Rough figures, taken from calculations and perturbed at random.

The approximate DFT-r2SCAN result for the association energy (isolated defects minus complex) for (N_O-Si_Hf)′′′ formed from N_O′ + Si_Hf′′ of N on O's site next to Si on Hf's site in HfSiO4 (I41/amd) is -0.1 eV.
Density functional theory with approximate DFT-HSE06 puts the association energy (isolated defects minus complex) for Fermi level at the host's own trapped hole's level for a substitutional Be impurity at the Ga site complexed with a substitutional Hf impurity at the Ga site in monoclinic Ga2O3 at about -0.2 eV.
Within the approximate DFT-HSE06 approximation, the association energy (isolated defects minus complex) for (Al_Zn-v_Zn)′ formed from Al_Zn^• + v_Zn′′ for a substitutional Al impurity at the Zn site complexed with a missing Zn atom in zinc-blende ZnSe takes the value 0.77 eV.
We report the approximate DFT-HSE06 association energy (isolated defects minus complex) for Fermi level in the middle of the gap for a substitutional Zr impurity at the Si site complexed with Cu in an interstitial position in alpha-quartz SiO2 as 0.4 eV.
